Estimated by a model fitted to DFT

With estimated r2SCAN+rVV10, we obtain for Pb$_{3}$O$_{4}$(110) on a hexagonal CdS(10-10) substrate a work of separation of 0.4 J/m².
With estimated r2SCAN+rVV10, we obtain for Nb$_{2}$GaC(0001) on a Li$_{3}$P(0001) substrate (remark: this method failed a lab check: work of separation) a work of separation of 1.6 J/m².
Calculations on P63/mmc Hf(0001) on Fm-3m AcH2(111) with estimated r2SCAN+rVV10 yield a work of separation of 2.1 J/m².
Calculations on rhombohedral LaAlO$_{3}$(10-14) on a LaFeO$_{3}$(100) substrate with estimated r2SCAN+rVV10 yield a work of separation of 3.3 J/m².
With estimated r2SCAN+rVV10, we obtain for P21/m MoTe2(001) on Im-3m Mo(100) a work of separation of 2.2 J/m².
Calculations on Ar(111) on a RbO(013) substrate with estimated r2SCAN+rVV10 yield a work of separation of 0.1 J/m².